# Surrogate-model predictions for known or invented materials (not simulated directly)

| Compound | Symmetry | Method | Cohesive energy [eV/atom] |
|---|---|---|---|
| Ta13O12N | R3 | ML-r²SCAN | 7.6 |
| CaCu9Ge2 | P4/mbm | ML-r²SCAN | 3.8 |
| CsHf3As4N11 | P-6m2 | ML-r²SCAN | 4.9 |
| SrNb2Ga2 | I4/mmm | ML-r²SCAN | 4.3 |
| FrBiO2 | Cc | ML-r²SCAN+rVV10 | 3.7 |
| MnNiGa | P63/mmc | ML-r²SCAN | 3.9 |
| Pd6Au2BP | R-3 | ML-r²SCAN | 4.4 |
| Ag6SiO4(SO4) | I41/amd | ML-r²SCAN | 4.0 |
| NaZr8TaC8Sb2 | R-3m | ML-r²SCAN | 7.0 |
| Sc5AuS4 | I4/m | ML-r²SCAN+rVV10 | 5.6 |
| Ca3Sr5 | Fdd2 | ML-r²SCAN | 1.8 |
| La2Zn7Ga | P-4m2 | ML-r²SCAN | 2.5 |
| Sr2AlGaGe3S8 | Cmc21 | ML-r²SCAN | 4.1 |
| Ba2CaAl2Ge2 | Immm | ML-r²SCAN | 3.6 |
| Ba2Ni3RhBi4 | P-1 | ML-r²SCAN | 3.7 |
| UTl24As7Se4S28 | Ama2 | ML-r²SCAN+rVV10 | 3.3 |
| Re3CoOs | Ama2 | ML-r²SCAN | 7.1 |
| In3SbSe2 | I4mm | ML-r²SCAN+rVV10 | 3.1 |
| Be8SnSi2As2Se7 | Pmm2 | ML-r²SCAN | 4.0 |
| HgPdPt2S4 | P42/mmc | ML-r²SCAN | 3.8 |
| Sc2Al2AgP6PtAu6 | P1 | ML-r²SCAN | 4.1 |
| Ce4Ni2Se3N3 | P-62c | ML-r²SCAN | 5.5 |
| Ta4Ti2Sb2O17 | C2221 | ML-r²SCAN+rVV10 | 6.7 |
| Sr2Pd5Pt2CuSi8 | C2 | ML-r²SCAN | 4.9 |